A fitted model's guesses for possibly hypothetical materials:

* sodium copper vanadium oxide NaCu5V2O12 in Pn-3: ML-DFT-PBEsol estimated band gap 0.00 eV
* hafnium vanadium antimonide Hf6VSb2 in P-62m: ML-DFT-r2SCAN estimated band gap 0.00 eV
* yttrium lutetium bismuth sulfide YLuBi2S6 in Pmmm: ML-r²SCAN+rVV10 estimated band gap 1.62 eV
* BaCaMgSn2 in P42/mcm: ML-DFT-r2SCAN estimated band gap 0.00 eV
* chlorotrifluoromethane (CClF3) in I-42d: ML-r²SCAN+rVV10 estimated band gap 6.87 eV
* cobalt gallium sulfide Co4GaS8 in F-43m: ML-DFT (LDA) estimated band gap 0.00 eV
* U9Mn2FeCo36 in P4mm: ML-DFT-r2SCAN estimated band gap 0.00 eV
* YBi2SbO8 in Cmmm: ML-DFT-PBEsol estimated band gap 0.00 eV
* Gd2PoSe2 in P-3m1: ML-r²SCAN+rVV10 estimated band gap 1.51 eV
* tungsten tantalum carbide W3Ta2C5 in R-3m: ML-DFT-r2SCAN estimated band gap 0.00 eV
* NdZnSn in P63/mmc: ML-DFT-r2SCAN (remark: 4f levels left out) estimated band gap 0.00 eV
* barium manganese boride BaMn2B6 in Immm: ML-DFT-r2SCAN estimated band gap 0.00 eV
* cesium bismuth tantalum oxide Cs3Bi2Ta3O12 in C2: ML-r²SCAN+rVV10 estimated band gap 3.38 eV
* nickel cobalt oxide Ni2Co3O8 in P6_3mc: ML-r²SCAN+U estimated band gap 0.52 eV
* Lu-Mn-Fe compound Lu3Mn2Fe in P-3m1: ML-DFT-PBEsol estimated band gap 0.00 eV
* barium iridium germanide BaIrGe3 in Cmmm: ML-DFT-r2SCAN estimated band gap 0.00 eV
* Ta6Ir2Pt5Mg7 in P1: ML-DFT-r2SCAN estimated band gap 0.00 eV
* C7H7ClCuNO in P2_1/c: ML-r²SCAN+rVV10 estimated band gap 1.30 eV
* Fe7CoMo3As19 in P2/m: ML-DFT-r2SCAN estimated band gap 0.00 eV
* Pt-Sn compound Pt3Sn2 in Pnma: ML-r²SCAN+rVV10 estimated band gap 0.00 eV
* calcium pyrotantalate (Ca2Ta2O7) in Imma: ML-DFT-r2SCAN estimated band gap 3.59 eV
* sodium magnesium hafnium telluride Na2MgHfTe4 in P2/m: ML-DFT-r2SCAN estimated band gap 0.47 eV
* N10H6F4O4 in P2_1/c: ML-r²SCAN+rVV10 estimated band gap 4.24 eV
* barium palladium germanide BaPd5Ge3 in Cmcm: ML-DFT-r2SCAN estimated band gap 0.00 eV